Machine-learning estimates, not calculations

Formula; Method; Remark; Result
Mg2PN3(100) covered by AgScO2(0001); surrogate r2SCAN+rVV10; -; work per unit area to separate the interface into two free surfaces 1.7 J/m²
Cd(0001) on top of ZrSiO4(100) (zircon type); surrogate r2SCAN+rVV10; this method failed a lab check: a work of adhesion's change between two substrates; reversible work per unit area to separate the interface into two free surfaces 0.5 J/m²
YNi2(100) covered by Ti3AlN(111); surrogate r2SCAN+rVV10; -; work per unit area to separate the interface into two free surfaces 3.7 J/m²
Pm-3m ScRh3(100) on P4/mmm MnIr(110); surrogate r2SCAN+rVV10; -; work per unit area to separate the interface into two free surfaces 4.9 J/m²
TiRu(100) covered by Ti9Se2(010); surrogate r2SCAN+rVV10; -; work per unit area to separate the interface into two free surfaces 4 J/m²
CaBr2(100) covered by TiB(210); surrogate r2SCAN+rVV10; this method failed a lab check: work of separation; work per unit area to separate the interface into two free surfaces 0.7 J/m²
Ag2BaSnSe4(010) covered by Bi2Se3(0001); surrogate r2SCAN+rVV10; -; work per unit area to separate the interface into two free surfaces 0.2 J/m²
InOF(101) covered by 1T'-MoTe2(001); surrogate r2SCAN+rVV10; this method failed a lab check: work of separation; work per unit area to separate the interface into two free surfaces 0.3 J/m²
TaSi2(10-10) covered by TiIr3(110); surrogate r2SCAN+rVV10; -; work per unit area to separate the interface into two free surfaces 6 J/m²
Cu3Al(100) covered by Nb3Ge(110); surrogate r2SCAN+rVV10; -; work per unit area to separate the interface into two free surfaces 3.5 J/m²
KYS2(0001) covered by LaVO4(001); surrogate r2SCAN+rVV10; -; work per unit area to separate the interface into two free surfaces 0.4 J/m²
Au(111) on top of V-terminated VB2(0001) (aluminium diboride type); surrogate r2SCAN+rVV10; this method has passed no lab check, and failed one on pairs that react; reversible work per unit area to separate the interface into two free surfaces 4.3 J/m²